# ML estimates for real and hypothetical materials (not simulated directly)

Within ML-r2SCAN+rVV10, monoclinic MoTaSe9 (space group No. 15) is found to have a valence-band hole effective mass of 3.5 m_0. Within ML-r2SCAN with hybrid band edges, the a-Ti0.8Si0.2O1.71N0.19/SiGe interface (remark: a learned potential made the glass; this method failed a lab check) is found to have an electron barrier height of 0.62 eV.